ML-r2SCANh gives CuBC4N4 in P-43m (remark: without LO-TO splitting) a highest zone-center phonon of 2411 cm-1.

ML-HSE predicts that Mg on Ga's site in Ga2Te3 in Cc (remark: further charges may be stable) has a transition level above valence band (0/-1) of 0.1 eV.

ML-r²SCAN gives BaGaH5 (barium gallium hydride) in Pnma a bulk modulus of 26 GPa.

ML-r²SCAN gives BaSn2F11 (barium tin fluoride) in Cmmm a shear modulus of 17 GPa.

ML-r²SCAN gives the (10-1) surface of Lu3AuO6 in P2/m an ionization potential of 6.1 eV.

ML-HSE gives KInH4P4O14 in P-1 an electronic permittivity of 2.4.

ML-r2SCAN+rVV10 with HSE06 band edges gives the orthorhombic HfSi (001)/TiSi2-type RuAl2 (111) contact (remark: this method failed a lab check) an electron barrier of 0.8 eV.

ML-r²SCAN gives Ag3VTe4 (silver vanadium telluride) in P-43m an electronic permittivity by r2SCAN of 8.

an ML model of a learned potential gives a-Al26.7Sr9.6Ti3.9Y3.5O43.3N12.9 a density of 3.6 g/cm³.

ML-r2SCAN+rVV10 with HSE06 band edges gives the fluorite-type NiSi2 (111)/matlockite-type PbBrF (001) contact (remark: this method failed a lab check) an electron barrier of 0.3 eV.

ML-r2SCAN+rVV10 gives the (010) surface of BaIn2Te4 in P2/m a surface energy of 0.4 J/m2.

ML-HSE predicts that an O monovacancy in Sr2ThTiO6 (strontium thorium titanium oxide) in P4mm (remark: further charges may be stable) has a transition level above valence band (+1/0) of 4.0 eV.

ML-r²SCAN predicts that a neutral Sn monovacancy in intermetallic CaInSn in P63/mmc (Sn-rich) has a formation energy of 1.4 eV.

ML-r2SCAN+U gives Mg2MnNi3Sn2O16 in Cm a hole mass of 6 m_e.

ML-r2SCAN with hybrid band edges gives a single-layer MoS2 channel with an a-ScYO3 dielectric (remark: a learned potential made the glass; this method failed a lab check) an electron barrier of 3.3 eV.

ML-r²SCAN gives DyNi2Ga2 in I4/mmm a resistivity at 300 K of 21 μΩ cm.

ML-r²SCAN gives the Mo host with B solute at T = 550 K a free energy of segregation to grain boundaries of -3.0 eV.

ML-r²SCAN gives Zr5Ge2 (zirconium germanide) in C2/c a formation energy of -0.6 eV/atom.

ML-r²SCAN predicts that the (20-21) surface plane of Fe2C (iron carbide) in P63/mmc has a surface energy of 2.1 J/m2.

ML-HSE06+SOC predicts that In0.4375Al0.375Ga0.1875As/In0.75Ga0.25As0.3125P0.6875 on GaAs0.375P0.625(001) (remark: this method failed a lab check) has a hole barrier from the first layer into the second of 0.1 eV.

an ML model of a learned potential gives amorphous As29Sb27Ge3Se32Te9 a density of 5.1 g/cm³.

ML-r2SCAN+rVV10 predicts that Nd4AuTe2Se in P2/m has a formation energy of -1.6 eV/atom.

ML-r²SCAN predicts that the (0001) surface plane of intermetallic CoAl4 in R-3m has an adsorption energy of H by r2SCAN of -0.3 eV.

ML-r²SCAN gives the InAlAs2 (110)–ScRu interface an interface energy of -0.4 J/m².

ML-r²SCAN predicts that Na6MgPH9 in P2/c has a formation energy of -0.3 eV/atom.

ML-HSE gives a-Si-Nb-O (cation ratio Si:Nb = 85:15) (remark: a learned potential made the glass) a predicted gap with tail states of 5.3 eV.

an ML model of a learned potential predicts that amorphous Y84Ge11Mg5 oxide has a density of 4.8 g/cm³.

ML-HSE06+SOC predicts that the InGaSb (In fraction 0.5)–InAlSb (In fraction 0.25) heterointerface on Al0.8125Ga0.1875Sb(001) (remark: this method failed a lab check) has an electron barrier from the first layer into the second of 0.7 eV.

ML-r²SCAN gives InGeCl3F2 in P63mc an electron effective mass of 0.8 m_e.

ML-r²SCAN gives the (100) surface plane of Y5Pd6Ge6 (yttrium palladium germanide) in Im-3m a surface energy of 1.5 J/m2.

ML-r²SCAN gives a neutral Cs monovacancy in Cs2Cu2TeS in Pmmn (Cs-rich) a formation energy of 2.7 eV.

ML-r2SCAN+D3 gives amorphous Sb30Ge21Te33S16 (remark: a learned potential made the glass) a predicted gap without tail states of 1.1 eV.